Estimates for ideal, clean interfaces

| formula | method | remark | work of separation [J/m²] |
|---|---|---|---|
| trigonal Tm₂O₂S (0001) on a hexagonal ZnS (0001)A substrate | estimated r2SCAN+rVV10 | - | 1.01 |
| monoclinic TaAs₂ (20-1) on a cubic CaF₂ (111) substrate | estimated r2SCAN+rVV10 | this method failed a lab check: work of separation | 0.34 |